Estimates, from a fitted model

For each compound: ML-estimated C12 [GPa]; ML-estimated Debye temperature [kelvin]
PdBr: 34.0 160
SrCu2 (Fd-3m): 36.3 220
Br12Zr: 6.7 110
CaLiBr3: 14.0 200
Al3In3Pd3Pt: 89 300
Fe3As: 108 320
Co1.57Pt0.43: 167 370
TiN12: 8.6 260
Dy2Zr2O7: 105 520
Fe2.925Ca0.081Mn0.0007Mg0.0683Al1.9Si3O12: 111 710
Sr3WC3O12: 42.3 370
Tm2CrSn4Ge2: 47.2 240
ZrAs0.0273N0.8827: 104 560
V0.37Nb0.63: 127 290
Be(ReO4)2: 21.2 270
Fe0.9Ni0.1: 128 420
NdDy: 26.5 160
ZnNi2Pt2C: 174 260
Er0.01Cu0.99F2.005: 62 360
SeO: 13.1 190
TeO: 23.7 220
MnCoOS: 75 320
GdBa1.9Ca0.1Cu3O6.1: 109 350
V0.1Ti0.9O2: 164 680
Al0.8Co6.32W0.792V0.088: 168 450
NiGd2O4: 123 380
LuB2NO2 (I4/mmm): 110 470
LaSm12Eu4: 17.3 140
CsFeO2: 49.6 280
GaRu3: 209 350
Mg0.9Mn0.1O2K2: 30.6 360
Rh0.0485Ir0.9215Te2: 74 230